Machine-learning estimates, not calculations

Formula  Symmetry  Case  Functional  Remark  Result
monoclinic zirconium oxide  P2$_1$/c, monoclinic  (Cl$_{i}$–Ca$_{Zr}$) defect complex  ML-estimated hybrid DFT (HSE06)  shallow levels aren't counted  transition level above valence band (+1/-1) 1.25 eV
rutile titania  -  (S$_{O}$–Ga$_{Ti}$) defect complex  surrogate hybrid DFT (HSE06)  shallow levels aren't counted  transition level above valence band (+1/-1) 1.6 eV
magnesia  -  (Sn$_{Mg}$–Sc$_{Mg}$) defect complex  ML-predicted hybrid DFT (HSE06)  shallow levels aren't counted  transition level above valence band (+1/0) 5.88 eV
aluminium nitride  -  (N$_{i}$–Be$_{Al}$) defect complex  surrogate hybrid DFT (HSE06)  shallow levels aren't counted  transition level above valence band (-1/-2) 3.61 eV
rutile SnO2  P42/mnm  In on Sn's site next to Y on Sn's site  estimated hybrid DFT (HSE06)  shallow levels aren't counted  transition level above valence band (-1/-2) 1.44 eV
zinc-blende SiGe  -  (C$_{i}$–P$_{Ge}$) defect complex, ordered alloy structure  ML-estimated hybrid DFT (HSE06)  shallow levels aren't counted  transition level above valence band (0/-1) 0.57 eV
A-type lanthanum(III) oxide  -  (Mo$_{La}$–Al$_{La}$) defect complex  surrogate hybrid DFT (HSE06)  shallow levels aren't counted  transition level above valence band (+2/+1) 2.52 eV
monoclinic hafnium dioxide  P2$_1$/c, monoclinic  (Sc$_{Hf}$–Be$_{Hf}$) defect complex  surrogate hybrid DFT (HSE06)  shallow levels aren't counted  transition level above valence band (+1/0) 0.64 eV
quartz-type germanium oxide  -  (Li$_{i}$–Mg$_{Ge}$) defect complex  ML-hybrid DFT (HSE06)  shallow levels aren't counted  transition level above valence band (+2/+1) 0.24 eV
α-Al2O3  R-3c  C on O's site next to Li on Al's site  ML-estimated hybrid DFT (HSE06)  shallow levels aren't counted  transition level above valence band (-3/-4) 5.56 eV
zinc-blende ZnSe  F-43m  C on Se's site next to a vacancy of Se  ML-predicted hybrid DFT (HSE06)  shallow levels aren't counted  transition level above valence band (+1/0) 0.48 eV
ZrSiO4  I41/amd  Na on Zr's site next to interstitial K  ML-predicted hybrid DFT (HSE06)  shallow levels aren't counted  transition level above valence band (0/-2) 1.36 eV
quartz (silicon dioxide)  P3$_2$21, trigonal  (N$_{i}$–F$_{O}$) defect complex  ML-hybrid DFT (HSE06)  shallow levels aren't counted  transition level above valence band (0/-2) 7.14 eV
wurtzite BeO  P63mc  Cl on O's site next to interstitial Fe  ML-predicted hybrid DFT (HSE06)  shallow levels aren't counted  transition level above valence band (-1/-3) 9.41 eV
beta-gallia  C2/m, monoclinic  (F$_{i}$–C$_{O}$) defect complex  estimated hybrid DFT (HSE06)  shallow levels aren't counted  transition level above valence band (0/-1) 2.83 eV
4H-carborundum  P6$_3$mc, hexagonal  (Sc$_{Si}$–H$_{Si}$) defect complex  estimated hybrid DFT (HSE06)  shallow levels aren't counted  transition level above valence band (-2/-3) 2.28 eV
diamond-cubic Ge  Fd-3m  F on Ge's site next to interstitial Ni  ML-predicted hybrid DFT (HSE06)  shallow levels aren't counted  transition level above valence band (0/-1) 0.39 eV
bixbyite indium sesquioxide  Ia$\bar{3}$, cubic  (N$_{i}$–S$_{O}$) defect complex  estimated hybrid DFT (HSE06)  shallow levels aren't counted  transition level above valence band (+1/-1) 2.24 eV
elemental silicon  -  (Mn$_{i}$–Li$_{i}$) defect complex  ML-estimated hybrid DFT (HSE06)  shallow levels aren't counted  transition level above valence band (+2/+1) 0.62 eV
cubic carbon  Fd$\bar{3}$m, cubic  (Na$_{C}$–Co$_{C}$) defect complex  ML-predicted hybrid DFT (HSE06)  shallow levels aren't counted  transition level above valence band (+2/+1) 0.44 eV
cubic yttrium(III) oxide  Ia$\bar{3}$, cubic  (Hf$_{Y}$–B$_{Y}$) defect complex  estimated hybrid DFT (HSE06)  shallow levels aren't counted  transition level above valence band (+2/+1) 0.71 eV
gallium(III) phosphide  -  (Li$_{i}$–Cu$_{i}$) defect complex  ML-predicted hybrid DFT (HSE06)  shallow levels aren't counted  transition level above valence band (+2/0) 1.47 eV
monoclinic hafnium zirconate  Pc, monoclinic  (F$_{O}$–Cu$_{Zr}$) defect complex, ordered alloy structure  ML-estimated hybrid DFT (HSE06)  shallow levels aren't counted  transition level above valence band (0/-1) 1.57 eV
β-trisilicon tetranitride  -  (Be$_{i}$–V$_{Si}$) defect complex  estimated hybrid DFT (HSE06)  shallow levels aren't counted  transition level above valence band (0/-1) 2.29 eV
α-calcium difluoride  -  (Cd$_{Ca}$–As$_{Ca}$) defect complex  estimated hybrid DFT (HSE06)  shallow levels aren't counted  transition level above valence band (-1/-3) 7.85 eV
cubic dicopper oxide  Pn$\bar{3}$m, cubic  (Ge$_{Cu}$–Ga$_{Cu}$) defect complex  ML-predicted hybrid DFT (HSE06)  shallow levels aren't counted  transition level above valence band (0/-1) 1.94 eV
gallium(III) nitride  -  (Lu$_{Ga}$–Fe$_{Ga}$) defect complex  surrogate hybrid DFT (HSE06)  shallow levels aren't counted  transition level above valence band (+1/0) 0.04 eV
2H-tungsten disulphide  -  (Te$_{S}$–Re$_{W}$) defect complex  estimated hybrid DFT (HSE06)  shallow levels aren't counted  transition level above valence band (0/-1) 1.48 eV
zinc(II) oxide  -  (In$_{Zn}$–Ge$_{Zn}$) defect complex  ML-hybrid DFT (HSE06)  shallow levels aren't counted  transition level above valence band (+2/+1) 1.98 eV
cubic boron nitride  F$\bar{4}$3m, cubic  (Be$_{i}$–P$_{B}$) defect complex  ML-predicted hybrid DFT (HSE06)  shallow levels aren't counted  transition level above valence band (-1/-2) 5.57 eV
zinc-blende GaAs  F-43m  Fe on Ga's site next to Mg on Ga's site  ML-predicted hybrid DFT (HSE06)  shallow levels aren't counted  transition level above valence band (-1/-2) 0.81 eV